Approximate values from a learned model for possibly hypothetical materials (not simulated directly).

Calculations on SrCd<sub>3</sub>Hf<sub>4</sub>O<sub>12</sub> (Pm, no. 6) with ML-HSE06, on the structure from r2SCAN yield an ε<sub>∞</sub> (HSE06) of 4.26.
With ML-r2SCAN and PBEsol+U, we obtain for AgCrSiS<sub>4</sub> (Imma, no. 74) an ion-clamped dielectric constant of 10.2.
Calculations on SrZn<sub>2</sub>S<sub>3</sub> (P2<sub>1</sub>2<sub>1</sub>2<sub>1</sub>, no. 19) with ML-r2SCAN meta-GGA yield an optical dielectric constant calculated with r2SCAN of 5.28.
With ML-HSE06 hybrid DFT, we obtain for NaMg(CO<sub>3</sub>)(OH) (Pc, no. 7) an ion-clamped dielectric constant of 2.33.
With ML-r2SCAN0, we obtain for MgTi<sub>2</sub>O<sub>2</sub>(PO<sub>4</sub>)<sub>2</sub> (P2<sub>1</sub>/c, no. 14) an ion-clamped dielectric constant of 3.18.
Calculations on MgSe<sub>2</sub>Xe<sub>2</sub>O<sub>6</sub>F<sub>10</sub> (R3, no. 146) with ML-r2SCAN meta-GGA yield an optical dielectric constant calculated with r2SCAN of 2.41.
Calculations on V<sub>7</sub>TaO<sub>20</sub> (P4/n, no. 85) with ML-r2SCAN meta-GGA yield an ion-clamped dielectric constant of 6.16.
With ML-r2SCAN+U and HSE06, we obtain for CuSO<sub>4</sub> (Cmcm, no. 63) an ion-clamped dielectric constant of 3.15.